Estimates for ideal, clean interfaces

1. Fm-3m Mg2Ge(110) on F-43m GaAs(110): surrogate r²SCAN+rVV10 work of separation 1 J/m²
2. Pm-3m TbMg(100) on P6_3/mmc MoS2(0001): surrogate r²SCAN+rVV10 (remark: this method failed a lab check: work of separation) work of separation 2.1 J/m²
3. P4/mmm PdHg(110) on Fm-3m PbS(111): surrogate r²SCAN+rVV10 (remark: this method failed a lab check: work of separation) work of separation 0.8 J/m²
4. Pm-3m VTc(111) on P6_3mc Ru7B3(0001): surrogate r²SCAN+rVV10 work of separation 5.5 J/m²